Crystal & Space group & Case & Method & Isochoric volumetric heat capacity [MJ/(m³ K)] \\
\hline
CrPSeS$_3$ & No. 12 & 300 K & ML-r2SCAN+rVV10 & 1.7 \\
NaSmTe2 & R-3m & at 300 K & ML-r2SCAN+rVV10 & 1.2 \\
FeY$_2$F$_8$ & No. 12 & 300 K & ML-r2SCAN+U & 2.7 \\
Rb$_6$GaBSb$_2$P$_2$ & No. 15 & 300 K & ML-r²SCAN & 1.0 \\
Zr2N2O & P63/mmc & at 300 K & ML-r²SCAN & 2.4 \\
TlAsSCl$_2$ & No. 15 & 300 K & ML-r2SCAN+rVV10 & 1.5 \\
CuGa$_2$O$_3$(OH) & No. 31 & 300 K & ML-r2SCAN+rVV10 & 3.0 \\
TlLiThS$_3$ & No. 63 & 300 K & ML-r2SCAN+rVV10 & 1.5 \\
AgAuF4 & I4/mcm & at 300 K & ML-r²SCAN & 2.5 \\
PrAlS$_3$ & No. 62 & 300 K & ML-r²SCAN & 1.9 \\
Li2VO2F & Cmcm & at 300 K & ML-r2SCAN+U & 3.4 \\
LaBiZnO$_4$ & No. 14 & 300 K & ML-r²SCAN & 2.3 \\